Machine-learning estimates, not calculations

- Ba2OTe(001)/Sr3SiO(010) stack: ML-estimated r²SCAN+rVV10 work of separation per unit area 0.7 J/m^2